Output of a DFT surrogate for known or invented materials:

With ML-r2SCAN with HSE06's shift, we obtain for amorphous (ZrO₂)₀.₆₄₆(HfO₂)₀.₃₂₈(Al₂O₃)₀.₀₂₆ (remark: a learned potential made the glass; this method failed a lab check) an estimated Tauc gap of 5.2 eV.